tetragonal Y2Zn7In (P-4m2, no. 115) by ML-r2SCAN meta-GGA -> G-modulus 37.0 GPa